- Ga2 Ir1 La1 Ni1 [I-4m2]: ML-r2SCAN reflectance at the dip minimum 44.7 %